Estimates, from a fitted model

Columns: ML-estimated volume per atom [Å³/atom]; ML-estimated characteristic Debye temperature [K]; ML-estimated bulk modulus [GPa]
Co₁.₄₃Ni₁.₅₇Sn₂S₂: 15.68 314 107
BiCuSrF: 21.3 203 56
SNbF9: 15.32 191 10.1
tetragonal Ba₀.₄₃Sr₀.₅₇Ti₀.₉₉₅Mn₀.₀₀₅O₃ (P4mm): 12.33 463 141
YbCs₃F₆: 22.9 200 30.0
Al₄Lu₃Li₄: 19.59 323 56
mercury gallium telluride: 31.0 178 32.2
orthorhombic CuVBaO₄ (Cmcm): 14.43 335 70